Machine-learning estimates, not calculations

- baddeleyite-type HfO2, defect pair of Cd substituting for Hf and Ti substituting for Hf: ML-HSE (remark: shallow levels aren't counted) transition level ε(2-/3-) measured from the VBM 4.31 eV